Approximate values from a learned model for possibly hypothetical materials (not calculations):

ML-r2SCAN+rVV10 predicts that InS (indium(II) sulfide) (space group R-3m, no. 166) (remark: without LO-TO splitting) has a highest Γ-point phonon frequency of 299 cm^-1.
ML-r2SCAN meta-GGA gives NaPrP2S6 (space group P21/c, no. 14) (remark: without LO-TO splitting) a highest Γ-point phonon frequency of 618 cm^-1.
ML-r2SCAN meta-GGA gives zirconium nitride (Zr6N5) (space group C2/m, no. 12) (remark: without LO-TO splitting) a highest Γ-point phonon frequency of 552 cm^-1.
ML-r2SCAN+U predicts that yttrium cobalt oxide (Y5Co2O12) (space group P1, no. 1) (remark: without LO-TO splitting) has a highest Γ-point phonon frequency of 667 cm^-1.
ML-r2SCAN+rVV10 predicts that IrXe2N3F8 (space group P-3m1) (remark: without LO-TO splitting) has a highest Γ-point phonon frequency of 1618 cm^-1.
ML-r2SCAN meta-GGA predicts that zirconium rhodium gallium antimonide (Zr2Rh2GaSb) (space group I-42d, no. 122) (remark: without LO-TO splitting) has a highest Γ-point phonon frequency of 234 cm^-1.
ML-r2SCAN meta-GGA gives intermetallic Hf2Fe17 (space group P63/mmc, no. 194) (remark: without LO-TO splitting) a highest Γ-point phonon frequency of 367 cm^-1.
ML-r2SCAN+U predicts that Mn2In2AsAuO10 (space group C2/c, no. 15) (remark: without LO-TO splitting) has a highest Γ-point phonon frequency of 777 cm^-1.